Within ML-r2SCAN+rVV10 with HSE06 band edges, the tetragonal AlInP₂(112) [zincblende (110)]/tetragonal BaWO₄(101) heterojunction is found to have a valence band offset ΔEv (positive if lower in BaWO₄) of 2.83 eV.
the cubic AlSb(110)/rhombohedral Sr₃P₂O₈(0001) heterojunction was studied in ML-r2SCAN+rVV10 with HSE06 band edges, where its valence band offset ΔEv (positive if lower in Sr₃P₂O₈) equals 1.14 eV.
the trigonal Ge₃N₄(101̄0)/monoclinic ScNbO₄(110) heterojunction, coincidence cell 2 was studied in ML-r2SCAN+rVV10 with HSE06 band edges, where its valence band offset ΔEv (positive if lower in ScNbO₄) equals 2.07 eV.
Within ML-r2SCAN+rVV10 with HSE06 band edges, the orthorhombic CdP₂(100)/cubic InAs(110) heterojunction is found to have a valence band offset ΔEv (positive if lower in InAs) of -0.29 eV.
I4/mmm Ba2PbO4(001) on P63/mmc MoS2(0001) was studied in ML-r2SCAN+rVV10 with HSE06 band edges, where its valence band offset ΔEv (positive if lower in MoS₂) equals 0.06 eV.
P42/m PdS(001) on Fm-3m CaS(100) was studied in ML-r2SCAN+rVV10 with HSE06 band edges, where its valence band offset ΔEv (positive if lower in CaS) equals 0.51 eV.
I4/mmm Tb2O2Te(103) on I4/mmm Ba2SnO4(001) was studied in ML-r2SCAN+rVV10 with HSE06 band edges (remark: 4f levels left out), where its valence band offset ΔEv (positive if lower in Ba₂SnO₄) equals 2.77 eV.
Within ML-r2SCAN+rVV10 with HSE06 band edges, the orthorhombic ZrO₂(110)/rhombohedral InF₃(011̄2) heterojunction is found to have a valence band offset ΔEv (positive if lower in InF₃) of 2.95 eV.
Within ML-r2SCAN+rVV10 with HSE06 band edges, C2/c SnNb2O6(100) on Fm-3m Tl2PtCl6(111) is found to have a valence band offset ΔEv (positive if lower in Tl₂PtCl₆) of 1.61 eV.
the monoclinic La₂SiO₅(101̄)/rhombohedral BaGeF₆(101̄0) heterojunction was studied in ML-r2SCAN+rVV10 with HSE06 band edges, where its valence band offset ΔEv (positive if lower in BaGeF₆) equals 3.60 eV.
Within ML-r2SCAN+rVV10 with HSE06 band edges, the orthorhombic SrCaGe(001)/hexagonal WSe₂(0001) heterojunction is found to have a valence band offset ΔEv (positive if lower in WSe₂) of 1.04 eV.
Within ML-r2SCAN+rVV10 with HSE06 band edges, the trigonal MgO₂H₂(0001)/orthorhombic BaTiO₃(100) heterojunction is found to have a valence band offset ΔEv (positive if lower in BaTiO₃) of -0.45 eV.
the cubic BN(100)/cubic VFeSb(100) heterojunction was studied in ML-r2SCAN+rVV10 with HSE06 band edges, where its valence band offset ΔEv (positive if lower in VFeSb) equals -1.64 eV.
Within ML-r2SCAN+rVV10 with HSE06 band edges, P-62m CaP(10-10) on Pnnm OsP2(010) is found to have a valence band offset ΔEv (positive if lower in OsP₂) of 0.56 eV.
the orthorhombic BaGeO₃(001)/trigonal SiO₂(101̄0) heterojunction was studied in ML-r2SCAN+rVV10 with HSE06 band edges, where its valence band offset ΔEv (positive if lower in SiO₂) equals 0.77 eV.
the tetragonal RuIn₃(101)/orthorhombic ScAlN₂(010) [wurtzite (10-10)] heterojunction was studied in ML-r2SCAN+rVV10 with HSE06 band edges, where its valence band offset ΔEv (positive if lower in ScAlN₂) equals 1.99 eV.